Estimated by a model fitted to DFT

I41/amd MoB(001) on I4/mcm Pt3Ge(112) was studied in ML-estimated r2SCAN+rVV10, where its work of separation equals 3.65 J/m². Within ML-estimated r2SCAN+rVV10, CuTe(001) (Pmmn) deposited on ScSi(010) (Cmcm) is found to have a work of separation of 1.24 J/m². P-6m2 ZrTe(11-20) on Fd-3m YRh2(100) was studied in ML-estimated r2SCAN+rVV10, where its work of separation equals 2.75 J/m². RbSmO2(0001) (R-3m) deposited on Cu2ZnSiS4(010) (Pmn2_1) was studied in ML-estimated r2SCAN+rVV10, where its work of separation equals 0.28 J/m². Within ML-estimated r2SCAN+rVV10, Ga2AsP(100) (P-4m2) [zincblende (110)] deposited on CaF2(110) (Fm-3m) is found to have a work of separation of 0.87 J/m². I-43m Pd16S7(110) on P-3m1 Ho2O2Se(01-11) was studied in ML-estimated r2SCAN+rVV10 (remark: this method failed a lab check: work of separation), where its work of separation equals 1.29 J/m². BaNbO3(111) (Pm-3m) deposited on Ti3InN(100) (Pm-3m) was studied in ML-estimated r2SCAN+rVV10, where its work of separation equals 2.28 J/m². Bi4Se3(0001) (R-3m) deposited on Fe3Al2Si4(021) (Cmcm) was studied in ML-estimated r2SCAN+rVV10, where its work of separation equals 1.1 J/m². Within ML-estimated r2SCAN+rVV10, the Co(0001)/C-terminated W2C(110) (ζ-Fe2N structure) interface (remark: this method has passed no lab check, and failed one on pairs that react) is found to have a work of separation of 3.54 J/m². Cmce KO(010) on Fm-3m CaF2(110) was studied in ML-estimated r2SCAN+rVV10, where its work of separation equals 0.56 J/m². PtS2(0001) (P-3m1) deposited on MgF2(100) (P4_2/mnm) was studied in ML-estimated r2SCAN+rVV10, where its work of separation equals 0.24 J/m². Within ML-estimated r2SCAN+rVV10, R-3m TlBiTe2(0001) on P-3m1 HfSe2(0001) is found to have a work of separation of 0.27 J/m².